Machine-learning estimates, not calculations

| Formula | Space group | System | Method | Result |
|---|---|---|---|---|
| AlAs | F-43m | Mo migration by the interstitial mechanism, zinc-blende, charge 0 | surrogate HSE06 | long-range migration barrier 1.7 eV |
| tetragonal ZrO2 | - | diffusing C interstitials in charge state +2 | estimated r2SCAN | migration energy 1.2 eV |
| HfZrO4 | - | P interstitial [+1], ordered ferroelectric | surrogate r2SCAN | migration enthalpy 1.05 eV |
| Si | - | mobile interstitial Fe with charge +3, diamond-cubic | surrogate r2SCAN | diffusion barrier 0.9 eV |
| SiC | - | Ni_Si + V_Si complex in charge state 0, 4H | ML-r2SCAN | energy barrier for diffusion (excluding formation) 4.25 eV |
| Al | - | Se on the Al site paired with a Al vacancy, fcc | ML-r2SCAN | migration barrier 1.26 eV |
| Rh | - | F interstitial, fcc | estimated r2SCAN | migration enthalpy 0.72 eV |
| α-quartz SiO2 | - | vacancy-assisted Te on O sites (with V_O) [0] | ML-estimated HSE06 | rate-limiting migration barrier 5.1 eV |
| SnO2 | - | Ge_int in charge state +4, rutile | surrogate r2SCAN | migration enthalpy 0.59 eV |
| HfSiO4 | I41/amd | Mo migration by the interstitial mechanism, zircon-type, charge 0 | estimated HSE06 | migration barrier 1.04 eV |
| WS2 | - | +1 state of Cr atom at an interstitial site, bulk 2H | surrogate r2SCAN | migration barrier 0.98 eV |
| orthorhombic YF3 | - | Br(F) diffusing via V(F) in the +1 charge state | surrogate r2SCAN | migration energy 2.05 eV |